Estimated by a model fitted to DFT

Compound & Method & Remark & Result \\
\hline
Pm-3m YPt3(110) on Pm-3m PbTiO3(100) & ML-predicted r2SCAN+rVV10 & this method failed a lab check: work of separation & work of separation per unit area 1.93 J/m2 \\
Bi(0001) on IrO$_2$(101) (rutile structure) & ML-predicted r2SCAN+rVV10 & this method has passed no lab check, and failed one on pairs that react & interface separation energy 1.08 J/m2 \\
cubic TiC(100)/cubic MgRh$_2$O$_4$(100) & ML-predicted r2SCAN+rVV10 & this method failed a lab check: work of separation & work of separation per unit area 2.64 J/m2 \\
hexagonal La(0001)/cubic Ir(100) & ML-predicted r2SCAN+rVV10 & - & work of separation per unit area 4.77 J/m2 \\
NaCl-type PaN(111)/antifluorite Na$_2$Te(111) & ML-predicted r2SCAN+rVV10 & this method failed a lab check: work of separation & work of separation per unit area 0.65 J/m2 \\
trigonal SiTe$_2$(0001)/cubic BAs(111)B & ML-predicted r2SCAN+rVV10 & this method failed a lab check: work of separation & work of separation per unit area 1.03 J/m2 \\
Im-3m W(110) on Cmcm CrB(010) & ML-predicted r2SCAN+rVV10 & - & work of separation per unit area 5.67 J/m2 \\
R3m BaTiO3(11-20) on P63/mmc AgAlO2(10-10) & ML-predicted r2SCAN+rVV10 & - & work of separation per unit area 0.8 J/m2 \\
cubic YMg(111)/orthorhombic BaCl$_2$(001) & ML-predicted r2SCAN+rVV10 & this method failed a lab check: work of separation & work of separation per unit area 0.83 J/m2 \\
hexagonal Zr$_5$Al$_3$C(10$\bar{1}$0)/orthorhombic PtGe$_2$(110) & ML-predicted r2SCAN+rVV10 & - & work of separation per unit area 2.85 J/m2 \\
tetragonal ZnGeAs$_2$(100)/tetragonal ThOS(001) & ML-predicted r2SCAN+rVV10 & - & work of separation per unit area 0.51 J/m2 \\
Ni(001) on MgAl$_2$O$_4$(001) (spinel structure) & ML-predicted r2SCAN+rVV10 & this method failed a lab check: a work of adhesion's change between two substrates & interface separation energy 1.2 J/m2 \\
Pnma CoB(110) on R-3m NaYS2(10-14) & ML-predicted r2SCAN+rVV10 & this method failed a lab check: work of separation & work of separation per unit area 1.4 J/m2 \\
cubic Fe(110)/tetragonal Nb$_3$B$_2$(111) & ML-predicted r2SCAN+rVV10 & - & work of separation per unit area 4.99 J/m2 \\
L12 Ni$_3$Si(100)/orthorhombic Na$_2$PtO$_2$(010) & ML-predicted r2SCAN+rVV10 & this method failed a lab check: work of separation & work of separation per unit area 1.57 J/m2 \\
Ir(111) on Al2O3(0001) (corundum structure) & ML-predicted r2SCAN+rVV10 & this method failed a lab check: a work of adhesion's change between two substrates & interface separation energy 1.05 J/m2 \\
trigonal Rb$_2$PtC$_2$(11$\bar{2}$0)/hexagonal LiO(0001) & ML-predicted r2SCAN+rVV10 & - & work of separation per unit area 0.94 J/m2 \\
wurtzite-stannite Cu$_2$HgSiSe$_4$(010)/monoclinic HfO$_2$(10$\bar{1}$) & ML-predicted r2SCAN+rVV10 & - & work of separation per unit area 0.64 J/m2 \\
cubic SrS(100)/tetragonal TlInTe$_2$(110) & ML-predicted r2SCAN+rVV10 & - & work of separation per unit area 0.43 J/m2 \\
TiO$_2$(112) [I4$_1$/amd]/tetragonal BaSrTi$_2$O$_6$(110) [perovskite (100)] & ML-predicted r2SCAN+rVV10 & - & work of separation per unit area 1.62 J/m2 \\
Sb(0001) on TaN-ended Ta2N(11−21) (ε-Fe2N structure) & ML-predicted r2SCAN+rVV10 & this method has passed no lab check, and failed one on pairs that react & interface separation energy 1.77 J/m2 \\
tetragonal NbP(001)/α-V$_3$S(110) & ML-predicted r2SCAN+rVV10 & - & work of separation per unit area 3.82 J/m2 \\
hexagonal C(0001)/monoclinic Zn$_2$V$_2$O$_7$(021) & ML-predicted r2SCAN+rVV10 & this method failed a lab check: work of separation & work of separation per unit area 0.23 J/m2 \\
P42/mnm MoO2(100) on Cmcm Hf3AlN(001) & ML-predicted r2SCAN+rVV10 & - & work of separation per unit area 3.2 J/m2 \\